{"compound": "C16H9FO2S", "space_group": "P-1", "method": "ML-r2SCAN+rVV10 shifted to the HSE06 gap", "linear absorption coefficient (direct transitions, 589 nm) [per μm]": 0.0}
{"compound": "CsRb4CuSb2", "space_group": "R-3m", "method": "ML-r2SCAN+rVV10 shifted to the HSE06 gap", "optical constant n at 589 nm": 3.42}
{"compound": "TmTaO4", "space_group": "Pnc2", "method": "ML-DFT (r2SCAN)", "IR intensity summed over all modes [km/mol]": 6573}
{"compound": "Ca2Ir3Si5", "space_group": "C2/c", "method": "ML-DFT (r2SCAN)", "imaginary dielectric function ε2 (interband only) at 1 eV": 28.6}
{"compound": "Ba3Li2Zr4F26", "space_group": "I222", "method": "ML-r2SCAN shifted to the HSE06 gap", "V-number": 64}
{"compound": "tetragonal WSi2(001)/half-Heusler YPtSb(110) Schottky contact", "method": "ML-r2SCAN+rVV10 with HSE06 band edges", "remark": "this method failed a lab check", "hole barrier height [eV]": -0.05}
{"compound": "La3MgC", "space_group": "Pm-3m", "method": "ML-DFT (r2SCAN)", "volume [Å³/atom]": 30.3}
{"compound": "Ta4CoGe", "space_group": "I422", "method": "ML-DFT (r2SCAN)", "max. plasma freq. [eV]": 2.55}